Predictions of a model fitted to DFT

We ran ML-DFT-r2SCAN on Cu1 Rh2 Sc3 (R$\bar{3}$c) and found that its volume-normalized absorption cross section of a small nanosphere in water (700–1350 nm) is 6.13 μm²/μm³. We ran ML-DFT-r2SCAN on Ca4 Fe2 Zn1 (R$\bar{3}$m) and found that its bulk-to-shear modulus ratio is 2.01. We ran ML-DFT-r2SCAN on La3Pd7Ge2 (I4/mmm) and found that its figure of merit ρ$_{0λ}$ is 20.4 ×10⁻¹⁶ Ω m². We ran ML-DFT-r2SCAN on Ru2 Y1 (Fd$\bar{3}$m) and found that its modulus of the electron spin polarization P(E$_{F}$) is 19.0 %. When B2 Ni1 Rh5 Sc2 (P4/mbm) is calculated with ML-DFT-r2SCAN, the interband imaginary permittivity ε″ at 2 eV is 24.1. When Ba1 H1 P2 Ru5 (P4/mmm) is calculated with ML-DFT-r2SCAN, the lowest plasmon energy is 15.6 eV. When Ga4 In6 Mg7 S12 Se10 (R$\bar{3}$m) is calculated with ML-r2SCAN+rVV10 shifted to the HSE06 gap, the absorption threshold for vertical transitions at α = 10 μm⁻¹ is 3.49 eV. When Al1 Bi1 F6 (R$\bar{3}$) is calculated with ML-r2SCAN+SOC, the k-linear conduction-band spin-splitting coefficient is 0.0000 eV Å. When CaTi10FeCu2O23 (Pm) is calculated with ML-r2SCAN+U shifted to the HSE06 gap, the absorption threshold for vertical transitions at α = 10 μm⁻¹ is 2.42 eV. We ran ML-DFT-r2SCAN on Ho4Pd5Ge6 (Cmc21) and found that its volume is 18.4 Å^3/atom. We ran ML-DFT-r2SCAN on Ir1 Pr2 Zn5 (Cmcm) (remark: 4f levels left out) and found that its predicted energy gap including spin-orbit interaction is 0.00 eV. We ran ML-r2SCAN+U on selenate jarosite KFe$_{3}$(SeO$_{4}$)$_{2}$(OH)$_{6}$ and found that its maximum longitudinal phonon frequency at the Gamma point is 3691 cm-1.